{"compound": "a-Si-Y-O-N (cation ratio Si:Y = 91:9, N/(N+O) = 0.63)", "method": "ML-r²SCAN+rVV10", "remark": "a learned potential made the glass", "density [g/cm³]": 3.10}